These calculated values have been blurred a little, so none is exact

HfZrO4 in Pc, #7, complex formed by La at the Hf position and Al at the Hf position, an ordered alloy / approximate hybrid DFT (HSE06) (remark: the host may rearrange around Al_Hf–La_Hf(0)) / transition level above valence band (0/-2) 1.21 eV
InGaZnO4 in P2/m, #10, complex formed by an interstitial H atom and a Zn vacancy, an ordered alloy / approximate hybrid DFT (HSE06) (remark: the host may rearrange around v_Zn–H_i(+1)) / transition level above valence band (+1/-1) 0.39 eV
m-HfO2, complex formed by Ta at the Hf position and La at the Hf position / approximate hybrid DFT (HSE06) / binding energy (positive if they attract) (La_Hf(-1) + Ta_Hf(0) → La_Hf–Ta_Hf(-1)) -0.18 eV
tetragonal ZrO2, Zn_i migration, q = 0 / approximate DFT (r2SCAN) (remark: The r2SCAN search in the smaller supercell gave a path whose top lies 0.3 eV above this path's highest saddle in that same cell; With this defect the whole of the smaller supercell can distort from the tetragonal structure, and fall in r2SCAN by 1.5 eV; The lowest form's or the saddle's largest moves, in the smaller cell and then in HSE06, add up to over 0.8 Å, so HSE06's value is less sure) / migration barrier (within the (0 0 1) plane) 1.85 eV
zinc-blende GaAs in F-43m, As on Ga's site next to As on Ga's site / approximate hybrid DFT (HSE06) / transition level above valence band (+3/+2) 0.05 eV
rutile GeO2, Mn_i migration, q = +1, unpaired electrons: 4 / approximate DFT (r2SCAN) (remark: At the lowest form or the saddle a carrier is only weakly bound, and spreads over much of the supercell) / migration barrier (along [0 0 1]) 0.7 eV
AlN, complex formed by an interstitial H atom and Ti at the Al position / approximate hybrid DFT (HSE06) / binding energy (positive if they attract) (Ti_Al(+1) + H_i(-1) → Ti_Al–H_i(0)) 1.19 eV
tetragonal rutile SnO2, complex formed by Sb at the Sn position and F at the O position / approximate hybrid DFT (HSE06) / binding energy (positive if they attract) (Fermi level at the conduction band's bottom) -0.43 eV